Ta6Ge2B9Au (Ia-3) was studied in ML-r2SCAN, where its estimated energy gap equals 0.00 eV.
Within ML-r2SCAN, La3ZrSiAs3Se4 (Pmma) is found to have an estimated energy gap of 0.00 eV.
Within ML-r2SCAN, Zr2Al6Cu9Ni3MoAs12 (Cmmm) is found to have an estimated energy gap of 0.00 eV.
La2Sc3Rh2 (C2/m) was studied in ML-r2SCAN, where its estimated energy gap equals 0.00 eV.
Within ML-r2SCAN, Al4In3Ga2Te9 (P1) is found to have an estimated energy gap of 0.00 eV.
Co3(C2O4)(SO3)2 (C2/m) was studied in ML-r2SCAN+U, where its estimated energy gap equals 3.18 eV.
Within ML-r2SCAN, Mn6Al9CrNi2 (P1) is found to have an estimated energy gap of 0.00 eV.
ZnScReN4 (Cmcm) was studied in ML-r2SCAN, where its estimated energy gap equals 1.12 eV.
Sr3SiAs4 (Pnma) was studied in ML-r2SCAN+rVV10, where its estimated energy gap equals 1.14 eV.
Within ML-r2SCAN+rVV10, KMnBi (P4/nmm) is found to have an estimated energy gap of 0.97 eV.
La2NiCu2 (C2/m) was studied in ML-r2SCAN, where its estimated energy gap equals 0.00 eV.
Within ML-r2SCAN, La5Y3Cu3Ag6Ir2 (Pm) is found to have an estimated energy gap of 0.00 eV.
BaCaFe4Co4C2 (P4/mmm) was studied in ML-r2SCAN, where its estimated energy gap equals 0.00 eV.
Sc3Ga5Co2Si3 (I4mm) was studied in ML-r2SCAN, where its estimated energy gap equals 0.00 eV.
Lu4CuGa12 (Im-3m) was studied in ML-r2SCAN, where its estimated energy gap equals 0.00 eV.
Within ML-r2SCAN, Ca5PtZn4 (P4/mmm) is found to have an estimated energy gap of 0.00 eV.
Within ML-r2SCAN, LaIn2AlB8 (P6/mmm) is found to have an estimated energy gap of 0.00 eV.
Within ML-r2SCAN+rVV10, Li5Cd2In2Bi5 (C2/m) is found to have an estimated energy gap of 0.00 eV.
Within ML-r2SCAN, Sc3Co13Si3C3 (Pnma) is found to have an estimated energy gap of 0.00 eV.
Within ML-r2SCAN, Sr2RhCu (Amm2) is found to have an estimated energy gap of 0.00 eV.
NaAl2TaN4 (R-3m) was studied in ML-r2SCAN, where its estimated energy gap equals 1.30 eV.
Within ML-r2SCAN+rVV10, Ti2Te3Pt3C2 (Cm) is found to have an estimated energy gap of 0.00 eV.
Within ML-r2SCAN, Si31C33 (P3m1) is found to have an estimated energy gap of 1.91 eV.
PbTa2O7 (Ima2) was studied in ML-r2SCAN+rVV10, where its estimated energy gap equals 1.82 eV.